Formula  Symmetry  Method  Product of electrical resistivity ρ and carrier mean free path λ [×10⁻¹⁶ Ω m²]
Ag3Se2  P-42_1m  ML-DFT-r2SCAN  24.2
CaBiN  C2/m  ML-r²SCAN+rVV10  24.4
LaRhBi4  Cmcm  ML-DFT-r2SCAN  22.4
Co2NiPt3  P-3m1  ML-DFT-r2SCAN  7.3
LiAg2ZnAl  Imm2  ML-DFT-r2SCAN  11.2
CaAgGeIn  F-43m  ML-DFT-r2SCAN  30.8
LaAu2Al3  C2/m  ML-DFT-r2SCAN  20.7
Co21In2B6  Fm-3m  ML-DFT-r2SCAN  16.2
SmIrSi3  I4mm  ML-DFT-r2SCAN  20.2
HfTi4Nb  P-3m1  ML-DFT-r2SCAN  14.8
Ca8Al2Si  C2/m  ML-DFT-r2SCAN  50.4
Au5Ga4  P6_3/mcm  ML-DFT-r2SCAN  15.9
Ba2Ni3Si  Fmmm  ML-DFT-r2SCAN  22.3
BeZn3Hg4Ge6Se2  P1  ML-r²SCAN+rVV10  161
CaSn2Ge2  P-3m1  ML-DFT-r2SCAN  39.8
Yb3Rh3Ag8  Immm  ML-DFT-r2SCAN  19.1
Ti4Te5Al  P4/mmm  ML-DFT-r2SCAN  38.7
YFe3Ni2  P6/mmm  ML-DFT-r2SCAN  13.1
Hf6Rh7Si16  Fm-3m  ML-DFT-r2SCAN  33.2
SrIrGa4  Pmma  ML-DFT-r2SCAN  22.9
YSc20Ru16Rh3  R-3m  ML-DFT-r2SCAN  11.2
ScPtAs  P6_3/mmc  ML-DFT-r2SCAN  24.3
Ca2Rh3Al4C2  Pm  ML-DFT-r2SCAN  21.5
Ca2CuTiSe5  Cmc2_1  ML-DFT-r2SCAN  44.5
CoRuP  Pnma  ML-DFT-r2SCAN  21.1
BPt2  Cmcm  ML-DFT-r2SCAN  12.4
Ca3Ag9Ir2  Immm  ML-DFT-r2SCAN  20.3
TaPd3  P2/c  ML-DFT-r2SCAN  17.8
Ca4Zn4Ga3GeRh4  Fmmm  ML-DFT-r2SCAN  18.3
Mn3Al3Re4Ru2  Pmmn  ML-DFT-r2SCAN  23.7
Y2Al8Ge4PtS  P3m1  ML-DFT-r2SCAN  41.4
Ba6PtFe  I4/mmm  ML-DFT-r2SCAN  49.6